Surrogate-model predictions

HfSiO4 (I41/amd), Al on Hf's site next to Si on Hf's site by ML-estimated HSE06 → E_bind (n-type limit, EF = Ec, energy cost of separating the pair) -0.24 eV
monoclinic ordered Hf0.5Zr0.5O2 (Pc), iron interstitial defect adjacent to oxygen-site nitrogen, an ordered alloy by ML-predicted HSE06 → E_bind ((N_{O}–Fe_{i}) (q = +3) formed from N_{O} (q = +1) + Fe_{i} (q = +2), energy cost of separating the pair) 1.05 eV
cuprite dicopper oxide (Pn-3m), indium hopping between interstitial positions, +3 charge state by estimated HSE06 → migration barrier 0.61 eV
zincblende gallium monoarsenide, potassium interstitial defect adjacent to an arsenic vacancy defect by ML-predicted HSE06 → E_bind ((Vac_{As}–K_{i}) (q = -2) formed from Vac_{As} (q = -1) + K_{i} (q = +1) + 2 e⁻, energy cost of separating the pair) 1.07 eV